Machine-learning estimates (not calculations).

| compound | space group | method | remark | maximum zone-center phonon frequency (no LO-TO splitting) [cm^-1] |
|---|---|---|---|---|
| rhombohedral PdCa4O6 | R-3c | ML-r²SCAN | without LO-TO splitting | 592 |
| tetragonal CrInCuO4 | P4_122 | ML-r²SCAN+U | without LO-TO splitting | 661 |
| hexagonal Hg2Ni6Th3Nd | P6/mmm | ML-r²SCAN | without LO-TO splitting | 210 |
| orthorhombic Ga2Rb4KCsSb4 | Ibam | ML-r²SCAN+rVV10 | without LO-TO splitting | 195 |
| monoclinic C5H9ClN6O2 | P2_1 | ML-r²SCAN+rVV10 | without LO-TO splitting | 3510 |
| monoclinic PrTeO5H | P2_1/c | ML-r²SCAN | without LO-TO splitting | 3775 |
| orthorhombic InCdAsTe | Pmn2_1 | ML-r²SCAN+rVV10 | without LO-TO splitting | 212 |
| orthorhombic Ta2HfO7 | P2_12_12_1 | ML-r²SCAN+rVV10 | without LO-TO splitting | 948 |
| InSnSiN3 | Pnma | ML-r²SCAN | without LO-TO splitting | 954 |
| monoclinic Ti2Sr2K6O11 | P2_1/c | ML-r²SCAN+U | without LO-TO splitting | 961 |
| rhombohedral GaYO3 | R3c | ML-HSE | without LO-TO splitting | 693 |
| Li3Mg2ZnAs3 | P3m1 | ML-r²SCAN | without LO-TO splitting | 377 |
| Ge2Te | P4/nmm | ML-r²SCAN+rVV10 | without LO-TO splitting | 208 |
| CdGaSbS | R3m | ML-r²SCAN | without LO-TO splitting | 304 |
| monoclinic Al5Nb2Mn5Te3O30 | C2/c | ML-r²SCAN+U | without LO-TO splitting | 860 |
| orthorhombic HfDy2S9 | Ibca | ML-r²SCAN+rVV10 | without LO-TO splitting | 534 |